Surrogate-model predictions

crystal, method, remark, work of separation W_sep [J/m^2]
Fm-3m Ar(111) on R-3c Al2O3(0001), ML-r²SCAN+rVV10, -, 0.2
δ-TaNi₃(100) with a tetragonal Fe₂B(101) overlayer, ML-r²SCAN+rVV10, -, 4.35
orthorhombic VB(001) with a face-centered cubic Al(111) overlayer, ML-r²SCAN+rVV10, -, 3.79
Re(0001)/polar orthorhombic hafnia-type HfO₂(110) interface, ML-r²SCAN+rVV10, this method failed a lab check: a work of adhesion's change between two substrates, 1.9
monoclinic CoGe(001) with a L12 NbRh₃(100) overlayer, ML-r²SCAN+rVV10, -, 4.48
trigonal HfTe₂(0001) with an orthorhombic ZrPtGe(001) overlayer, ML-r²SCAN+rVV10, -, 1.06
orthorhombic Bi₂GeO₅(100) with an orthorhombic Rb₂Se₃(010) overlayer, ML-r²SCAN+rVV10, -, 0.63
Ca(111)/CoSi(001) interface, ML-r²SCAN+rVV10, "this method has passed no lab check, and failed one on pairs that react", 2.57